Approximate values: calculated results with some random noise added.

With the approximate hybrid DFT (HSE06) functional, the (+3/+5) CTL below the CBM for the C_O-Mg_In complex in bixbyite indium oxide (Ia3̄, cubic) (remark: C_O–Mg_In(+5) may not be converged; C_O–Mg_In(+3) has rearranged away from the named sites) works out to 0.86 eV.
If approximate DFT (r2SCAN) is used for diffusion of interstitial Ti in monoclinic zirconia (net charge +4), the resulting 3D migration energy E_m (upper bound) is about 2.49 eV.
If approximate hybrid DFT (HSE06) is used for the Hf_Al-Hᵢ complex in alpha-alumina, the resulting metastable (+1/+2) CTL below the CBM is about 2.87 eV.
System: the S_N-Va_Al complex in wurtzite aluminum nitride (remark: S_N–v_Al can rearrange into a lower defect); functional: approximate PBE0; (0/+1) CTL above the VBM: about 2.24 eV.
The approximate DFT (r2SCAN) result for the migration energy barrier along the [0 1 0] direction of diffusion of interstitial Co in orthorhombic yttrium fluoride (triply positive) (remark: At the highest saddle the closed shell isn't the lowest electronic state; If the spin changes on the way, to 4 unpaired electrons, the barrier in r2SCAN could be as low as 2.11 eV; If the spin changes on the way, to 4 unpaired electrons, the barrier in HSE06 could be as low as 1.87 eV; If the spin changes on the way, to 2 unpaired electrons, the barrier in r2SCAN in the smaller cell could be as low as 2.62 eV) is 2.74 eV.
Result for Te in place of Ge or Si at the interface of Si0.75Ge0.25 on Si(001) (1.69×10¹⁴ per cm²) (remark: the alloy is an ordered stand-in), approximate DFT (r2SCAN) level, solute energy relative to the main interface site (substituted for Si, second atomic layer on the Si₀.₇₅Ge₀.₂₅ side): about 0.0 eV.
The p-type barrier height obtained with approximate r2SCAN with HSE06 band edges for CuSe2 on InAlAs2(001) (remark: this method failed its lab check) is 1.1 eV.
Approximate hybrid DFT (HSE06) | diffusion of interstitial F in diamond-cubic silicon (singly negative) | E_m (3D) | 0.84 eV
For the lowest site segregation energy ΔE_seg of vanadium in W at 850 K, approximate DFT (r2SCAN) yields 0.00 eV.
For the migration energy barrier along the [1 0 0] direction of diffusion of interstitial C in ordered ferroelectric Hf₀.₅Zr₀.₅O₂ (doubly negative), approximate DFT (r2SCAN) yields 1.24 eV.
With approximate PBE0, the pair binding energy for (F_O–Zr_Ga)[+2] from F_O[+1] + Zr_Ga[+1] (energy cost of separating the pair) for the F_O-Zr_Ga complex in beta-gallium oxide is -0.64 eV.
Here the average segregation energy per defect for a Σ7(123) grain boundary in Mo with S in hole 1 and S for its roomy atom is given by approximate DFT (r2SCAN) as -1.87 eV.
Evaluating the ΔE_v (PtSSe relative to WTe₂) for a WTe₂/PtSSe van der Waals heterostructure (remark: this method failed a lab check: barrier for holes) with approximate r2SCAN+rVV10 with HSE06 band edges gives -1.4 eV.
